Surrogate-model predictions

Calculations on Co in interstitial configuration [+2] in Ge (diamond-cubic) with estimated r2SCAN yield a hopping barrier for long-range diffusion of 0.39 eV. Calculations on the Be_C-F_i pair in diamond with estimated HSE06 yield a binding energy when E_F lies at the conduction band's bottom of -1.86 eV. Calculations on a single Cd atom replacing In with Cl at an interstitial site as its nearest neighbour in cubic InP (space group F-43m) with ML-predicted HSE06 yield a stabilization energy of the pair in Cd_In(-1) + Cl_i(-1) → Cd_In–Cl_i(-2) of -0.16 eV. Calculations on the +2 state of Sn on interstitial sites in zircon, ZrSiO4 with ML-predicted HSE06 yield an energy barrier for diffusion (excluding formation) of 0.79 eV. With ML-predicted HSE06, we obtain for Y replacing an Al atom beside W at an Al site in θ-Al2O3 (remark: shallow levels aren't counted) a (+3/+2) level measured from the valence band maximum of 1.78 eV. Calculations on the As_P substitutional defect paired with an interstitial Ni atom at nearest-neighbour distance in 3C-GaP with estimated HSE06 yield a defect-pair binding energy for As_P(0) + Ni_i(+1) → As_P–Ni_i(+1) of 0.07 eV. Calculations on Ba on Al's site next to C on Al's site in 2H-AlN with surrogate HSE06 (remark: shallow levels aren't counted) yield a thermodynamic charge transition level (+1/0) from the valence band of 1.38 eV. Calculations on S occupying one O site as a nearest neighbour of the Mg-on-Cu substitution in cuprite Cu2O with surrogate HSE06 yield an energy lowering upon pairing, Mg_Cu(+1) + S_O(0) → Mg_Cu–S_O(+1) of 0.03 eV. Calculations on a nearest-neighbor pair of Zn on the Si site and Zn in place of one Si atom in α-quartz SiO2 with estimated HSE06 yield a binding energy for all-neutral constituents of 2.11 eV. With ML-HSE06, we obtain for a complex of carbon replacing a zirconium atom and magnesium at a zirconium site in monoclinic ZrO2 (space group P21/c) (remark: shallow levels aren't counted) a transition level above valence band (-2/-4) of 4.49 eV. With estimated HSE06, we obtain for the nearest-neighbour pair of P occupying one La site and one C atom in place of a host O atom in hexagonal La2O3 (space group P-3m1) (remark: shallow levels aren't counted) a ε(0/-2) − E_V of 4.12 eV. Calculations on a single Si atom replacing As paired with substitutional Ta on the B site at nearest-neighbour distance in cubic BAs with ML-estimated HSE06 (remark: shallow levels aren't counted) yield a (+1/0) level measured from the valence band maximum of 1.23 eV. With ML-predicted HSE06, we obtain for a nearest-neighbor pair of a Sn_Si substitution and C substituting for Si in 4H-SiC a stabilization energy of the pair in C_Si(0) + Sn_Si(0) → C_Si–Sn_Si(0) of 0.19 eV. Calculations on F on N's site next to W on B's site in BN (space group F-43m) with ML-estimated HSE06 yield a binding energy of the complex formed via F_N(0) + W_B(0) → F_N–W_B(0) of 3.11 eV. Calculations on the F_O substitutional defect directly beside substitutional C on the O site in rutile GeO2 (space group P42/mnm) with surrogate HSE06 (remark: shallow levels aren't counted) yield a transition level above valence band (+3/+1) of 1.49 eV. With surrogate HSE06, we obtain for a complex of the As-on-Zn substitution and S substituting for O at nearest-neighbour separation in wurtzite ZnO a binding energy for all-neutral constituents of 0.29 eV.